Estimated by a model fitted to DFT

ML-predicted DFT (r2SCAN) predicts that vanadium hopping between interstitial positions in tetragonal SnO (q=+3) has a migration barrier of 0.86 eV.
ML-estimated r2SCAN gives Cl migration by the vacancy mechanism in NiSi2 (space group Fm-3m) (fluorite-type, on Si's site, paired with a vacancy of Si) a rate-limiting migration barrier of 1.61 eV.
estimated HSE06 predicts that mobile interstitial S carrying total charge 0 in ZrO2 (monoclinic) has a kinetic barrier to long-range diffusion of 1.89 eV.
ML-estimated r2SCAN gives vacancy-assisted Te on O sites (with V_O) in the +2 charge state in Al2O3 (space group R-3c) (corundum) a migration barrier of 3.3 eV.
ML-estimated r2SCAN predicts that Ru migration by the interstitial mechanism in TiO2 (space group P42/mnm) (rutile, charge 0) has a diffusion barrier of 1.32 eV.
estimated HSE06 predicts that interstitial Co, q = +2 in bulk hexagonal BN has a long-range migration barrier of 0.47 eV.
ML-predicted r2SCAN predicts that vacancy-assisted Se on W sites (with V_W) in W (bcc) has an activation energy for migration of 2.11 eV.
surrogate HSE06 gives Ru interstitial, q = 0 in BAs (space group F-43m) (zinc-blende) a rate-limiting migration barrier of 1.75 eV.
estimated HSE06 gives interstitially diffusing Sb in charge state +1 in ZnTe (zinc-blende) a kinetic barrier to long-range diffusion of 0.67 eV.
ML-r2SCAN gives Ge migration by the interstitial mechanism in Sc2O3 (space group Ia-3) (bixbyite, charge +4) a diffusion barrier of 2 eV.
ML-r2SCAN predicts that Te migration by the interstitial mechanism in LiTaO3 (space group R3c) (rhombohedral, charge -2) has an energy barrier for diffusion (excluding formation) of 1.15 eV.
ML-predicted HSE06 predicts that diffusing Ge interstitials with charge +4 in SnO2 (space group P42/mnm) (rutile) has a migration barrier of 0.58 eV.